Surrogate-model predictions

crystal & space group & case & theory & migration barrier [eV] \\
\hline
BeO & P63mc & S migration by the interstitial mechanism, wurtzite, charge +2 & ML-DFT-r2SCAN & 1.86 \\
CaF2 & Fm-3m & Sb migration by the interstitial mechanism, fluorite-type, charge +5 & estimated DFT-r2SCAN & 3.09 \\
θ-alumina & C2/m & $\mathrm{Vac_{O}}$-mediated $\mathrm{I_{O}}$ diffusion, triply positive & ML-DFT-r2SCAN & 2.74 \\
diamond-cubic carbon & Fd-3m & $\mathrm{Vac_{C}}$-mediated $\mathrm{Re_{C}}$ diffusion, singly positive & ML-DFT-r2SCAN & 8.21 \\
bixbyite yttrium oxide & Ia-3 & $\mathrm{Vac_{O}}$-mediated $\mathrm{Cl_{O}}$ diffusion, triply positive & ML-estimated DFT-r2SCAN & 1.55 \\
orthorhombic yttrium fluoride & Pnma & migration of the Ta interstitial, net charge +5 & estimated DFT-HSE06 & 2.6 \\
zinc-blende ZnSe & F-43m & migration of the Zr interstitial, singly positive & ML-estimated DFT-r2SCAN & 1.46 \\
bixbyite indium oxide & Ia-3 & migration of the Mo interstitial, triply positive & ML-predicted DFT-r2SCAN & 1.76 \\
monoclinic zirconia & P2$_{1}$/c & migration of the Se interstitial, net charge +4 & ML-DFT-r2SCAN & 2.61 \\
rhombohedral lithium tantalate & R3c & migration of the Ga interstitial, singly positive & ML-predicted DFT-r2SCAN & 1.02 \\
rhombohedral yttrium oxyfluoride & R-3m & migration of the Hf interstitial, net charge +4 & surrogate DFT-r2SCAN & 2.43 \\
GaSb & F-43m & W migration by the interstitial mechanism, zinc-blende, charge +2 & ML-estimated DFT-r2SCAN & 1.02 \\
AlN & P63mc & C migration by the interstitial mechanism, wurtzite, charge 0 & ML-predicted DFT-r2SCAN & 1.72 \\
hexagonal boron nitride & P6$_{3}$/mmc & migration of the Co interstitial, singly positive & ML-estimated DFT-r2SCAN & 0.18 \\
orthorhombic disilicon dinitride oxide & Cmc2$_{1}$ & migration of the As interstitial, triply positive & surrogate DFT-r2SCAN & 0.95 \\
hexagonal lanthanum oxide & P-3m1 & $\mathrm{Vac_{La}}$-mediated $\mathrm{Cd_{La}}$ diffusion, net charge -4 & surrogate DFT-r2SCAN & 1.45 \\